These calculated values have been blurred a little, so none is exact

S on O's site next to Ta on Hf's site in monoclinic HfO2 (space group P21/c) was studied in approximate HSE06 (remark: some electrons of S_O–Ta_Hf(-2) may be the host's own; a level of S_O–Ta_Hf may be missing), where its E_bind for S_O′ + Ta_Hf′ → (S_O-Ta_Hf)′′ (positive means attraction) equals 0.63 eV.